# Predictions of a model fitted to DFT for materials that may not exist (not simulated directly)

formula, symmetry, case, functional, remark, result
K4FeTe3, P213, -, ML-HSE06 hybrid DFT, -, estimated band gap 2.56 eV
41.8In2O3–31.3SnO2–19.4TiO2–7.5Ga2O3 glass (mol%), -, -, ML-r2SCAN meta-GGA, a learned potential made the glass, static dielectric constant 16.6
TaRuNa2O6, P2_1/c, "paired Na-on-Ta and Ta-on-Na antisites, charge: 0", ML-r2SCAN meta-GGA, -, energy to exchange two nearby atoms 3.02 eV
Zr3GeO8, P4_122, (201) face, ML-r2SCAN meta-GGA, -, surface energy 1.34 J/m²
In2Al2BaSe7, P312, -, ML-r2SCAN meta-GGA, -, static dielectric constant 10.6
Ge31Te57S12 glass, -, -, ML-r²SCAN with HSE06's shift, a learned potential made the glass; this method failed a lab check, estimated Tauc gap 0.60 eV
VTi4O5, P1, (111) face, ML-r²SCAN+U, -, surface energy 1.46 J/m²
Bi2SrO4, C2/m, "paired Sr-on-Bi and Bi-on-Sr antisites, charge: 0", ML-r²SCAN+rVV10, -, energy to exchange two nearby atoms 1.21 eV
Ti2Sm2O5S2, I4/mmm, N-on-O substitution, ML-HSE06 hybrid DFT, further charges may be stable; 4f levels left out, transition level above valence band (0/-1) 0.03 eV
W7Sn8AgO32, P1, (-311) face, ML-r2SCAN meta-GGA, -, ionization energy 5.87 eV
"crystalline CdVC2 deposited on amorphous zirconia, with 4.5 interfacial O atoms per nm²", -, -, ML-r2SCAN meta-GGA, a learned potential made the glass; this method failed a lab check, effective work function 4.01 eV
CuLaBaTeSeS, Pnma, "Se-on-S antisite defect, Δμ at the growth limit of lowest defect ΔH_f", ML-r²SCAN with HSE06 band edges, further charges may be stable, formation energy with Fermi level in mid gap 0.14 eV
KGdAl4InAgSe10, C2, -, ML-HSE06 hybrid DFT, -, electronic permittivity 5.39
Zn2AuZr2, P4/mbm, -, ML-r2SCAN meta-GGA, -, estimated band gap 0.00 eV
Tl2SiS3, P-1, "H interstitial, Δμ at the growth limit of lowest defect ΔH_f", ML-r²SCAN+rVV10 with HSE06 band edges, further charges may be stable, formation energy with Fermi level in mid gap 1.31 eV
sodium(110)–ceria(111) interface, -, -, ML-r²SCAN+rVV10 with HSE06 band edges, -, electron barrier 0.66 eV